Calculated results with some random noise added

Within approximate HSE06, a complex of Al replacing a Hf atom and a Ca_Hf substitution in monoclinic HfO2 (remark: the host may rearrange around Al_Hf–Ca_Hf(0); the host may rearrange around Ca_Hf(0)) is found to have an association energy for Al_Hf(0) + Ca_Hf(0) → Al_Hf–Ca_Hf(0) of 1.58 eV.
Within approximate HSE06, Be on Ga's site next to P on N's site in wurtzite GaN (remark: Be_Ga–P_N(+5) can rearrange into a lower defect; Be_Ga–P_N(+5) has rearranged away from the named sites; Be_Ga–P_N(+5) may not be converged; Be_Ga–P_N can rearrange into a lower defect) is found to have an energy released by the reaction Be_Ga(0) + P_N(+1) + 4 h⁺ → Be_Ga–P_N(+5) of 3.31 eV.
An extra, interstitial H atom beside S at a C site in diamond (C) was studied in approximate HSE06, where its complex binding energy for total charge +1 equals 3.29 eV.
A nearest-neighbor pair of sulfur substituting for oxygen and germanium on the gallium site in monoclinic Ga2O3 was studied in approximate HSE06, where its energy gain upon Ge_Ga(+1) + S_O(0) → Ge_Ga–S_O(+1) equals -0.16 eV.